Estimates, from a fitted model

Columns: ML-estimated shear sound velocity [km/s]; ML-estimated volume per atom [Å^3]; ML-estimated thermal conductivity [W/(m K)]; ML-estimated bulk modulus [GPa]; ML-estimated highest phonon frequency [wavenumbers]
Ca0.56Ba0.44Cd2As2, 2.3, 25.3, 1.9, 52, 190
BaK3SeCl3O13, 2.0, 16.49, 1.0, 26, 1000
TbMg0.98Co0.02Sb, 2.5, 25.4, 6.4, 58, 240
Bi2Eu, 1.4, 31.8, 8, 43, 110
Mg1.3Be0.7Si0.79Sn0.2Sb0.01, 4.6, 18.24, 5.3, 65, 400
Ca0.9Sr0.1, 2.3, 44.5, 68, 17, 170
Co2Sb9, 2.4, 24.2, 7.2, 80, 230
Na2LaBr5, 1.6, 30.1, 0.72, 21, 180